{"formula": "SnMg2O4", "sg": "Cmc2_1", "xc": "ML-r²SCAN0", "remark": "without LO-TO splitting", "highest zone-center phonon [cm-1]": 730}
{"formula": "Mo2Gd2Rb3HSe2O15", "sg": "P-1", "xc": "ML-r²SCANh", "remark": "without LO-TO splitting", "highest zone-center phonon [cm-1]": 2543}
{"formula": "C6H10NO5P", "sg": "P-1", "xc": "ML-r²SCAN+rVV10", "remark": "without LO-TO splitting", "highest zone-center phonon [cm-1]": 3405}
{"formula": "GeB4Se4", "sg": "I-4", "xc": "ML-HSEsol", "remark": "without LO-TO splitting", "highest zone-center phonon [cm-1]": 765}
{"formula": "Rh2LaTe2", "sg": "Ibam", "xc": "ML-r2SCAN meta-GGA", "remark": "without LO-TO splitting", "highest zone-center phonon [cm-1]": 206}
{"formula": "Na3MnHfO7P", "sg": "P2_1/m", "xc": "ML-r²SCAN+U", "remark": "without LO-TO splitting", "highest zone-center phonon [cm-1]": 1076}
{"formula": "K3RbCd2Si5Ir3Pb2", "sg": "Pm", "xc": "ML-r2SCAN meta-GGA", "remark": "without LO-TO splitting", "highest zone-center phonon [cm-1]": 442}
{"formula": "Ta2MgLa4O12", "sg": "P-1", "xc": "ML-r²SCAN+U", "remark": "without LO-TO splitting", "highest zone-center phonon [cm-1]": 791}